Surrogate-model predictions

With ML-estimated r²SCAN, we obtain for V(Ti)-mediated As(Ti) diffusion in cubic NTi (Fm-3m) (rock-salt) a migration barrier of 3.34 eV.

Calculations on Cr(i) migration in orthorhombic HfO2 (Pca2_1) (polar orthorhombic, q=+6) with ML-estimated r²SCAN yield a migration barrier of 2.52 eV.

With ML-predicted HSE, we obtain for the In(Ge)–Te(Ge) complex in diamond-cubic Ge (Fd-3m) a complex binding energy (In(Ge)[-1] + Te(Ge)[+2] → (In(Ge)–Te(Ge))[+1], > 0 is attractive) of 0.89 eV.

Calculations on the N(Se)–F(i) complex in cubic SeZn with ML-estimated HSE (remark: shallow levels aren't counted) yield a transition level ε(0/-2) measured down from the CBM of 1.4 eV.

With ML-HSE, we obtain for the O(Si)–S(Ge) complex in zinc-blende Si0.5Ge0.5 (F-43m) (chemically ordered alloy) a complex binding energy (O(Si)[0] + S(Ge)[+1] → (O(Si)–S(Ge))[+1], > 0 is attractive) of 2.19 eV.

With estimated HSE, we obtain for the V(Si)–Co(i) complex in diamond cubic Si (remark: shallow levels aren't counted) a transition level ε(-1/-2) measured from the VBM of 1.11 eV.

With ML-predicted HSE, we obtain for As on Al's site next to Be on Al's site in θ-Al2O3 (C2/m) (remark: shallow levels aren't counted) a transition level ε(+2/+1) measured from the VBM of 0.04 eV.

With ML-estimated HSE, we obtain for the Ca(Ge)–Ni(Ge) complex in rutile GeO2 (P4_2/mnm) a complex binding energy (Fermi energy at the valence band edge, > 0 is attractive) of 0.92 eV.

Calculations on Lu on Si's site next to Mg on Si's site in Si2N2O (Cmc21) with ML-predicted HSE yield a complex binding energy (Fermi energy at the conduction band edge, > 0 is attractive) of -1.33 eV.

Calculations on V(In)-mediated Mn(In) diffusion in cubic InP (F-43m) (zinc-blende, q=+1) with surrogate r²SCAN yield a migration barrier of 2.03 eV.

With estimated HSE, we obtain for the Fe(Al)–Ti(Al) complex in wurtzite AlN a complex binding energy (Fe(Al)[-1] + Ti(Al)[-1] → (Fe(Al)–Ti(Al))[-2], > 0 is attractive) of -0.17 eV.

With ML-estimated HSE, we obtain for the Cu(Sc)–Cu(Sc) complex in cubic O3Sc2 (Ia-3) a complex binding energy (Cu(Sc)[-2] + Cu(Sc)[-2] → (Cu(Sc)–Cu(Sc))[-4], > 0 is attractive) of -0.55 eV.

With ML-estimated HSE, we obtain for the Cl(Se)–Ga(Se) complex in 2H-Se2W (P6_3/mmc) a complex binding energy (Cl(Se)[+1] + Ga(Se)[-2] → (Cl(Se)–Ga(Se))[-1], > 0 is attractive) of 1.12 eV.

Calculations on the Cu(i)–Li(i) complex in monoclinic O2Zr (P2_1/c) with estimated HSE (remark: shallow levels aren't counted) yield a transition level ε(+3/+2) measured from the VBM of 2.11 eV.

Calculations on Nb on Sn's site next to Sr on Sn's site in rutile SnO2 (P42/mnm) with surrogate HSE yield a complex binding energy (Nb(Sn)[+1] + Sr(Sn)[-2] → (Nb(Sn)–Sr(Sn))[-1], > 0 is attractive) of 1.31 eV.

Calculations on the Al(Ga)–O(i) complex in wurtzite GaN with surrogate HSE yield a complex binding energy (Al(Ga)[0] + O(i)[0] → (Al(Ga)–O(i))[0], > 0 is attractive) of 0.31 eV.